Machine-learning estimates, not calculations

We ran ML-estimated r2SCAN+rVV10 on cubic GaN(100) grown on SnS2(0001) and found that its ideal work of separation (W_sep) is 0.61 J m⁻².
When TiSi2(021) [Cmcm] grown on SrTiO3(110) is calculated with ML-estimated r2SCAN+rVV10 (remark: this method failed a lab check: work of separation), the ideal work of separation (W_sep) is 1.32 J m⁻².
When Ni(100) grown on Ag(100) is calculated with ML-estimated r2SCAN+rVV10, the ideal work of separation (W_sep) is 2.99 J m⁻².
When Au(111) grown on La2O2Se(0001) is calculated with ML-estimated r2SCAN+rVV10 (remark: this method failed a lab check: work of separation), the ideal work of separation (W_sep) is 0.87 J m⁻².
When Mg(0001) grown on CuCl(100) is calculated with ML-estimated r2SCAN+rVV10 (remark: this method failed a lab check: work of separation), the ideal work of separation (W_sep) is 1.19 J m⁻².
We ran ML-estimated r2SCAN+rVV10 on Ag3PS4(100) grown on CsPbF3(100) and found that its ideal work of separation (W_sep) is 0.5 J m⁻².
When TiN(100) grown on Sc2O2S(0001) is calculated with ML-estimated r2SCAN+rVV10 (remark: this method failed a lab check: work of separation), the ideal work of separation (W_sep) is 1.4 J m⁻².
We ran ML-estimated r2SCAN+rVV10 on Ta2C(0001) grown on K2Se(110) (remark: this method failed a lab check: work of separation) and found that its ideal work of separation (W_sep) is 1.16 J m⁻².